Rough figures, taken from calculations and perturbed at random

Task: estimate the approximate HSE06 result for a Ca–Hf defect pair (Ca$_\text{Al}$–Hf$_\text{Al}$) in alpha-Al$_{2}$O$_{3}$ [R$\bar{3}$c].
Answer: pair binding energy for neutral defects (energy released on pairing) 5.75 eV

Q: What does approximate HSE06 give for a Ba–Si defect pair (Ba$_\text{Hf}$–Si$_\text{Hf}$) in baddeleyite-type HfO$_{2}$ (remark: the host may rearrange around Ba_Hf–Si_Hf(+1); a lower state of Ba_Hf–Si_Hf(+1) may be missing; the host may rearrange around Ba_Hf(+1); a lower state of Ba_Hf(+1) may be missing)?
A: The pair binding energy for Ba$_\text{Hf}$ (q = +1) + Si$_\text{Hf}$ (q = 0) → (Ba$_\text{Hf}$-Si$_\text{Hf}$) (q = +1) (energy released on pairing) is 2.11 eV.

Q: What does approximate HSE06 give for a C–Cl defect pair (C$_\text{Si}$–Cl$_\text{C}$) in 4H-SiC [P6$_{3}$mc] (remark: C_Si–Cl_C can rearrange into a lower defect)?
A: The pair binding energy for neutral defects (energy released on pairing) is 2.26 eV.

Task: estimate the approximate HSE06 result for Mn on Ga's site next to Si on Ga's site in wurtzite GaN [P63mc].
Answer: (+/0) thermodynamic transition level above the valence band edge 1.24 eV

Task: estimate the approximate HSE06 result for an Au–Sb defect pair (Au$_\text{Si}$–Sb$_\text{Si}$) in diamond cubic Si.
Answer: pair binding energy for Au$_\text{Si}$ (q = 0) + Sb$_\text{Si}$ (q = +1) → (Au$_\text{Si}$-Sb$_\text{Si}$) (q = +1) (energy released on pairing) -0.38 eV

Task: estimate the approximate HSE06 result for a hafnium–oxygen divacancy (V$_\text{Hf}$–V$_\text{O}$) in ordered Hf$_{0.5}$Zr$_{0.5}$O$_{2}$ [Pc] (ordered arrangement of the alloy atoms) (remark: the host may rearrange around v_Hf–v_O(0); v_Hf(0) can rearrange into a lower defect; the host may rearrange around v_Hf(0); v_Hf can rearrange into a lower defect).
Answer: pair binding energy for neutral defects (energy released on pairing) 5.43 eV